Machine-learning estimates, not calculations

Calculations on titanium interstitial migration in wurtzite beryllium oxide [P63mc] (q=+2) with ML-predicted r2SCAN meta-GGA yield a migration barrier of 1.51 eV. Calculations on copper interstitial migration in bixbyite scandium oxide [Ia-3] (q=+1) with ML-r2SCAN meta-GGA yield a migration barrier of 0.72 eV. Calculations on chlorine interstitial migration in hexagonal lanthanum oxide [P-3m1] (q=+1) with ML-r2SCAN meta-GGA yield a migration barrier of 1.11 eV. With ML-r2SCAN meta-GGA, we obtain for boron-vacancy-assisted migration of boron-site titanium in zinc-blende boron arsenide [F-43m] (q=-2) a migration barrier of 3.7 eV. Calculations on boron interstitial migration in zinc-blende cadmium telluride [F-43m] (q=0) with estimated HSE06 hybrid DFT yield a migration barrier of 0.86 eV. With ML-r2SCAN meta-GGA, we obtain for cobalt-vacancy-assisted migration of cobalt-site strontium in hcp cobalt [P63/mmc] a migration barrier of 1.45 eV. With ML-r2SCAN meta-GGA, we obtain for zirconium interstitial migration in zinc-blende gallium antimonide [F-43m] (q=+2) a migration barrier of 1.53 eV. Calculations on tantalum interstitial migration in 3C-silicon carbide [F-43m] (q=+3) with estimated r2SCAN meta-GGA yield a migration barrier of 2.08 eV. Calculations on Bi migration by the interstitial mechanism in HfZrO4 [Pc] (ordered ferroelectric, charge +1) with ML-estimated HSE06 hybrid DFT yield a migration barrier of 1.26 eV. With ML-r2SCAN meta-GGA, we obtain for phosphorus-vacancy-assisted migration of phosphorus-site bromine in zinc-blende gallium phosphide [F-43m] (q=+3) a migration barrier of 2.74 eV. With ML-estimated HSE06 hybrid DFT, we obtain for vanadium migration by the interstitial mechanism in Ge [Fd-3m] (diamond-cubic, charge 0) a migration barrier of 1.1 eV. With ML-HSE06 hybrid DFT, we obtain for Na migration by the interstitial mechanism in ZrO2 [P21/c] (monoclinic, charge +1) a migration barrier of 2.28 eV.